# Estimates from a network trained on simulations for materials that may not exist (not first-principles results)

ML-DFT (r2SCAN) predicts that the (0001) face of PdIn [R-3m] has a WF of 4.2 eV.
ML-hybrid DFT (HSE06) gives a H interstitial defect in Sn<sub>3</sub>O<sub>3</sub>N<sub>2</sub> [Cmcm] (remark: further charges may be stable) a charge-state transition level (0/+) referenced to the VBM of 2.1 eV.
ML-DFT (r2SCAN) gives the (10-10) face of CaHf<sub>2</sub>Mg<sub>3</sub>O<sub>8</sub> [P-62m] (from the bulk band edges) an ionization potential of 5.8 eV.
ML-r²SCAN with HSE06's shift predicts that amorphous As34Sb23Se43 (remark: a learned potential made the glass; this method failed a lab check) has an estimated Tauc optical gap of 1.1 eV.